ML-DD-RSH-CAM predicts that an interstitial H atom (Hᵢ) in LiCuCO₃ (#14) (remark: further charges may be stable) has a transition level below conduction band (+1/0) of 3.62 eV. ML-DFT-HSE06 gives C on the O site (C_O) in LuYO₂(O₂) (#8) (remark: further charges may be stable) a transition level below conduction band (+1/0) of 3.28 eV. ML-r²SCAN with HSE06 band edges predicts that interstitial Gd (Gdᵢ) in AcGdF₆ (#8) (remark: further charges may be stable) has a transition level below conduction band (+1/0) of 1.72 eV. ML-DD-RSH-CAM predicts that a missing As atom (V_As) in Zn₂GeSiAs₄ (#82) (remark: further charges may be stable) has a transition level below conduction band (+1/0) of 1.08 eV. ML-r²SCAN with HSE06 band edges predicts that F on the O site (F_O) in PbUO₄ (#57) (remark: further charges may be stable) has a transition level below conduction band (+1/0) of 1.53 eV. ML-r²SCAN with HSE06 band edges predicts that a missing Sn atom (V_Sn) in SnN₇ (#215) (remark: further charges may be stable) has a transition level below conduction band (+1/0) of 2.60 eV. ML-DD-RSH-CAM predicts that an interstitial H atom (Hᵢ) in Ba₂BiCoO₅ (#62) (remark: further charges may be stable) has a transition level below conduction band (+1/0) of 1.26 eV. ML-r²SCAN with HSE06 band edges gives Au on O's site in Sr2CoTaO6 (Fm-3m) (remark: further charges may be stable) a transition level below conduction band (+1/0) of 1.75 eV. ML-DD-RSH-CAM predicts that Ta on Nb's site in Ca2Nb2O7 (C2/m) (remark: further charges may be stable) has a transition level below conduction band (+1/0) of 5.12 eV. ML-r²SCAN with HSE06 band edges predicts that Br on the O site (Br_O) in In₆MoO₁₂ (#148) (remark: further charges may be stable) has a transition level below conduction band (+1/0) of 0.49 eV. ML-DFT-HSE06 gives interstitial Si (Siᵢ) in Na₃Si₂AgO₆ (#136) (remark: further charges may be stable) a transition level below conduction band (+1/0) of 1.59 eV. ML-DFT-HSE06 predicts that interstitial Ba in BaO (P63/m) (remark: further charges may be stable) has a transition level below conduction band (+1/0) of 0.07 eV. ML-DD-RSH-CAM gives an interstitial H atom (Hᵢ) in InRhO₃ (#62) (remark: further charges may be stable) a transition level below conduction band (+1/0) of 0.17 eV. ML-DFT-HSE06 gives an interstitial H atom (Hᵢ) in PdS (#84) (remark: further charges may be stable) a transition level below conduction band (+1/0) of 0.03 eV. ML-DD-RSH-CAM predicts that P vacancy in MgSnAsP (I212121) (remark: further charges may be stable) has a transition level below conduction band (+1/0) of 1.08 eV. ML-r²SCAN with HSE06 band edges gives Mo on the O site (Mo_O) in InAlO₃ (#194) (remark: further charges may be stable) a transition level below conduction band (+1/0) of 1.00 eV.